At the ML-r²SCAN level, the Sr impurity in HCP Co at T = 550 K shows a ΔG_seg (bulk → GB) of -1.87 eV.

According to ML-r²SCAN, Ni with As in solid solution (650 K) has a ΔG_seg (bulk → GB) of -0.63 eV.

At the ML-r²SCAN level, Zn in Pt at 850 K shows a ΔG_seg (bulk → GB) of 0.02 eV.

At the ML-r²SCAN level, Pd with Ca in solid solution (600 K) shows a ΔG_seg (bulk → GB) of -0.56 eV.

At the ML-r²SCAN level, Co with Mo in solid solution (600 K) shows a ΔG_seg (bulk → GB) of -0.28 eV.

At the ML-r²SCAN level, Pd with Ir in solid solution (600 K) shows a ΔG_seg (bulk → GB) of -0.14 eV.

According to ML-r²SCAN, Zr in Au at 900 K has a ΔG_seg (bulk → GB) of -0.18 eV.

At the ML-r²SCAN level, Cu with F in solid solution (450 K) shows a ΔG_seg (bulk → GB) of -0.99 eV.